Estimates, from a fitted model

For each compound: ML-estimated elastic constant C44 [GPa]; ML-estimated volume modulus [GPa]; ML-estimated thermal conductivity k [W/(cm K)]; ML-estimated θ_D [K]
intermetallic Cu0.1Ni0.9Sn (Pm-3m), 59, 120, 0.435, 304
Si2Bi2O7, 47.2, 72, 0.0225, 362
intermetallic YbMn2, 43.8, 67, 0.0428, 260
cobalt lead fluoride Co0.2Pb0.8F2, 23.6, 57, 0.0095, 239
molybdenum ruthenium silicide Mo4.75Ru0.25Si3, 115, 250, 0.140, 550
Si2Pt, 64, 170, 0.301, 361
Si0.04Ge0.96, 61, 75, 0.155, 369
ordered Cs0.5Rb0.5Cl, 5.6, 17, 0.0092, 165